Estimates for ideal, clean interfaces

crystal  method  remark  ideal work of separation [J/m2]
NbGa₃(101)/TaSi₂(101̄0) stack  ML-estimated r²SCAN+rVV10  -  3.14
Ca(111)/RuO₂(110) (rutile structure)  ML-estimated r²SCAN+rVV10  this method has passed no lab check, and failed one on pairs that react  4